Surrogate-model predictions

[estimated r2SCAN+rVV10] cubic Laves phase MgCu₂(110)/cubic V₃Si(110) junction: ideal work of separation (W_sep) = 4.76 J m⁻²
[estimated r2SCAN+rVV10] cubic YH₂(111)/α-SeO₂(100) junction (remark: this method failed a lab check: work of separation): ideal work of separation (W_sep) = 2.41 J m⁻²
[estimated r2SCAN+rVV10] antifluorite Ir₂P(110)/hexagonal SrAgP(101̄0) junction (remark: this method failed a lab check: work of separation): ideal work of separation (W_sep) = 1.77 J m⁻²
[estimated r2SCAN+rVV10] tetragonal Pt₂Si(100)/tetragonal Sn(100) junction: ideal work of separation (W_sep) = 1.88 J m⁻²